Machine-learning estimates, not calculations

## CrB-type NiB(010) on top of tetragonal CaO2(001)
estimated r2SCAN+rVV10 results
remark: this method failed a lab check: work of separation
work of separation: 0.77 J m-2

## hexagonal Pt2B(0001) on top of delafossite PtCoO2(0001)
estimated r2SCAN+rVV10 results
work of separation: 4.8 J m-2

## trigonal HfTe2(0001) on top of tetragonal YB4(100)
estimated r2SCAN+rVV10 results
work of separation: 1.09 J m-2

## tetragonal Hf2Si(001) on top of tetragonal PdS(001)
estimated r2SCAN+rVV10 results
remark: this method failed a lab check: work of separation
work of separation: 4.25 J m-2

## P-31c Ti6O(10-10) on Fm-3m PbSe(100)
estimated r2SCAN+rVV10 results
remark: this method failed a lab check: work of separation
work of separation: 2.57 J m-2

## B2 VTc(110) on top of hexagonal LaGa2(10-12)
estimated r2SCAN+rVV10 results
work of separation: 3.2 J m-2

## orthorhombic Ti6Ge5(011) on top of cubic Ir(111)
estimated r2SCAN+rVV10 results
work of separation: 4.82 J m-2

## Cmmm Nb5B6(010) on I4/mmm In(101)
estimated r2SCAN+rVV10 results
work of separation: 2.92 J m-2

## Fm-3m MnSe(100) on I4/mmm BaO2(001)
estimated r2SCAN+rVV10 results
work of separation: 1.05 J m-2

## tetragonal W2B(101) on top of monoclinic LaTaO4(001)
estimated r2SCAN+rVV10 results
remark: this method failed a lab check: work of separation
work of separation: 2.09 J m-2

## fcc Ag(100) on top of cubic GaN(100)
estimated r2SCAN+rVV10 results
remark: this method failed a lab check: work of separation
work of separation: 2.18 J m-2

## Pnma SrNbO3(010) on Fd-3m LaRu2(100)
estimated r2SCAN+rVV10 results
work of separation: 3.22 J m-2

## P-3m1 Sb2Te(0001) on Pm-3m ZrRh3(111)
estimated r2SCAN+rVV10 results
work of separation: 2.12 J m-2

## C15 HfMo2(111) on top of c-BN(111)A
estimated r2SCAN+rVV10 results
remark: this method failed a lab check: work of separation
work of separation: 4.72 J m-2

## orthorhombic CaAg(001) on top of orthorhombic IrGe(011)
estimated r2SCAN+rVV10 results
work of separation: 2.43 J m-2

## tetragonal BaHI(001) on top of cubic PbSe(100)
estimated r2SCAN+rVV10 results
work of separation: 0.21 J m-2